A fitted model's guesses:

When a Th antisite on the K site (ThK) in K2Rb2ThMo4O16 (C2/c, no. 15) is calculated with ML-r2SCAN with HSE06 band edges (remark: further charges may be stable), the (+/0) charge transition level above the VBM is 4.36 eV.
We ran ML-HSE06 on the S self-interstitial (S_i) in MgB4S7 (Pmn2_1, no. 31) (remark: further charges may be stable) and found that its (+/0) charge transition level above the VBM is 0.95 eV.
We ran ML-r2SCAN with HSE06 band edges on a C atom occupying an O lattice site (CO) in Mg3HgO4 (Cmmm, no. 65) (remark: further charges may be stable) and found that its (+/0) charge transition level above the VBM is 1.46 eV.
When an Al atom occupying a B lattice site (AlB) in BN (P6_3/mmc, no. 194) is calculated with ML-r2SCAN+rVV10 with HSE06 band edges (remark: further charges may be stable), the (+/0) charge transition level above the VBM is 0.41 eV.
When Br on S's site in CsAgS4 (P212121) is calculated with ML-r2SCAN+rVV10 with HSE06 band edges (remark: further charges may be stable), the (+/0) charge transition level above the VBM is 0.76 eV.
When a F atom occupying a S lattice site (FS) in Ga3S7 (Cm, no. 8) is calculated with ML-r2SCAN+rVV10 with HSE06 band edges (remark: further charges may be stable), the (+/0) charge transition level above the VBM is 0.87 eV.
When the H interstitial (H_i) in CdO2 (Pa-3, no. 205) is calculated with ML-HSE06 (remark: further charges may be stable), the (+/0) charge transition level above the VBM is 0.40 eV.
When an O vacancy (VO) in NaSbO3 (R3c, no. 161) is calculated with ML-r2SCAN with HSE06 band edges (remark: further charges may be stable), the (+/0) charge transition level above the VBM is 2.60 eV.